ML-HSE06 + SOC predicts that the junction between InGaAs (In fraction 0.4375) and Al0.1875Ga0.8125As0.75Sb0.25 grown on GaAs(001) (remark: this method failed a lab check) has a conduction band offset of Al0.1875Ga0.8125As0.75Sb0.25 with respect to In0.4375Ga0.5625As of 0.54 eV.

ML-DFT-HSE06 gives the (110) surface of SnF2 (space group Pnma) (from the bulk band edges) a VBM depth below vacuum of 6.62 eV.

ML-r²SCAN+rVV10 predicts that Na(110) in contact with PdCoO2(01−11) (remark: this method failed a lab check) has a W_sep of 1.91 J m-2.

ML-DFT-r2SCAN gives SnSr2SiN4 (space group P2/c, monoclinic) a r2SCAN-BTE orientationally averaged lattice thermal conductivity at room temperature in the isotopically pure limit of 2.81 W/mK.